Estimated by a model fitted to DFT

h-BN (P63/mmc), interstitial vanadium (V, which isn't a vacancy) next to interstitial vanadium (V, which isn't a vacancy) / ML-DFT-HSE06 (remark: shallow levels aren't counted) / ε(4+/2+) − E_v 1.38 eV
C (Fd-3m), nearest-neighbour configuration of an extra Ni atom between lattice sites and a vacancy left by a missing C atom / surrogate HSE06 / association energy for v_C(-1) + Ni_i(0) → v_C–Ni_i(-1) 6.17 eV
In0.5Ga0.5As, with In and Ga in alternate (001) planes (the real alloy is mostly random), interstitial Mo atom with charge 0 / ML-estimated r2SCAN / hopping barrier for long-range diffusion 0.74 eV
TiSi2 (Fddd), Ta migration by the vacancy mechanism, C54, on Si's site, paired with a vacancy of Si / ML-r2SCAN / energy barrier for diffusion (excluding formation) 1.66 eV
diamond cubic Si (Fd-3m), first-neighbour pair formed by In occupying one Si site and the N interstitial / ML-HSE06 / neutral complex dissociation energy 1.45 eV
HfZrO4 (Pc), Al_Zr substitution paired with a Sb atom occupying a Hf site, an ordered alloy / surrogate HSE06 (remark: shallow levels aren't counted) / ε(0/-2) referenced to the valence band edge 4.05 eV
monoclinic HfO2, yttrium replacing a hafnium atom next to an oxygen interstitial / ML-predicted HSE06 / pair binding energy (Y_Hf(-1) + O_i(+1) → Y_Hf–O_i(0)) 0.64 eV
anatase TiO2 (I41/amd), Zr on the Ti site beside P replacing a Ti atom / estimated HSE06 (remark: shallow levels aren't counted) / (+1/-1) level measured from the valence band maximum 3.62 eV